Machine-learning estimates, not calculations

compound & functional & remark & work of separation [J/m²] \\
\hline
CaNb$_{2}$O$_{6}$(100) [Pbcn] covered by Cu(100) [Fm-3m] & ML-r2SCAN+rVV10 & this method failed a lab check: work of separation & 0.39 \\
Cu3Au(111) on C(0001) (graphite structure) & ML-r2SCAN+rVV10 & this method failed its lab check & 0.41 \\
V$_{2}$C(010) [Pbcn] covered by CaTi$_{2}$O$_{4}$(001) [Cmcm] & ML-r2SCAN+rVV10 & - & 3.53 \\
GeO$_{2}$(10-11) [P3$_{1}$21] covered by K$_{3}$AuO(100) [Pm-3m] & ML-r2SCAN+rVV10 & - & 1.15 \\